Values estimated by a neural network for materials that may not exist:

## RbAg3SeS (C2/m, monoclinic)
ML-r2SCAN and HSE06 results
electronic part of the relative permittivity (εel): 6.09